Furthermore, Ti₆Pt₂IN₉F₆ exhibits an ML-estimated χ of 4.34 electron volts.